ML estimates for materials that may not exist (not first-principles results).

ML-HSE run on Sn2P2Se6 (C2/m) finished: predicted band gap = 1.11 eV
ML-HSE06 + spin-orbit coupling run on Hg0.5625Zn0.1875Cd0.25Te/Zn0.0625Mg0.9375Te on Zn0.0625Mg0.9375Te(001) (remark: this method failed a lab check) finished: hole barrier from the first layer into the second = 0.94 eV
ML-GGA-PBEsol run on Sc4Ti4AlIn4Pt4 (Pmma), (011) surface finished: work function = 3.88 eV
ML-r2SCAN+rVV10 run on trigonal Ba2Sb2Se5 (P-3m1) finished: shear modulus = 19.9 GPa
ML-r2SCAN+rVV10 run on a-Ga0.71Zn0.22Mg0.07O1.35 (remark: a learned potential made the glass) finished: formation energy = -1.98 eV/atom
ML-r2SCAN+rVV10 run on amorphous zinc silicon hafnium oxynitride (Si/(Zn+Si+Hf) = 0.19, Hf/(Zn+Si+Hf) = 0.12, N/(N+O) = 0.28) (remark: a learned potential made the glass) finished: formation energy = -1.78 eV/atom
ML-r2SCAN+rVV10 run on triclinic Ge24H24N2O12 (P-1) finished: hole mass = 2.64 m_e
an ML model of a dielectric-dependent hybrid + spin-orbit coupling run on PbTiO3/NaNbO3 heterojunction, strained to KTa0.5Nb0.5O3 (001) (remark: this method failed a lab check) finished: hole barrier from the first layer into the second = 1.01 eV
ML-r2SCAN+rVV10 run on triclinic Ge15Sb18Mo2As12W3S10 (P-1) finished: electron effective mass = 0.58 electron masses
ML-r²SCAN run on tetragonal IrCuSn4 (I4_1/amd) finished: formation energy = -0.12 eV per atom
ML-r2SCAN+U run on monoclinic La4Mg2VFe2O13 (P2/c) (remark: without LO-TO splitting) finished: highest zone-center phonon = 727 cm⁻¹
ML-r2SCAN+rVV10 run on LiTl3Pu2S6 (C2/m) finished: electron effective mass = 11.3 electron masses